Machine-learning estimates, not calculations

Compound & Method & Separation work [J/m²] \\
\hline
ZnGeO$_{3}$(0001) with a Sr$_{4}$As$_{2}$O(101) overlayer & ML-predicted r²SCAN+rVV10 & 1.73 \\
CoPt(001) with a Cr$_{2}$AlC(0001) overlayer & ML-predicted r²SCAN+rVV10 & 5.65 \\
AgAlTe$_{2}$(110) with a ZnSnF$_{6}$(01$\bar{1}$2) overlayer & ML-predicted r²SCAN+rVV10 & 0.34 \\
I-42d CuGaSe2(101) on Fm-3m GeTe(110) & ML-predicted r²SCAN+rVV10 & 0.56 \\